Mg0.79Mn0.21Cr2O4 exhibits an ML-estimated bulk modulus of 141 gigapascals.
The ML-estimated high-frequency relative permittivity of NdGa3B4S12 equals 4.99.
Furthermore, NaGeAsO5 exhibits an ML-estimated band gap of 4.54 eV.
The room-temperature ML-estimated polycrystalline shear modulus of NbTc comes to 115 GPa.